ML-RPBE predicts that a (303̄1) slab of ZrRhAl in P6̄2m has a DFT-RPBE adsorption energy E_ads of N of -1.47 eV.
ML-r2SCAN meta-GGA gives Sc₄Al₆MoPtAu₅ in I4̄ an intraband plasma frequency of 2.34 eV.
ML-r2SCAN meta-GGA gives a dilute solid solution of arsenic in titanium in P6₃/mmc a solution energy referenced to the solute's elemental chemical potential of -1.67 eV.
ML-r2SCAN+rVV10 predicts that Hf₃Tl₆Pb₃Se₄S₈ in P1̄ has an electron effective mass m* of 0.41 m_e.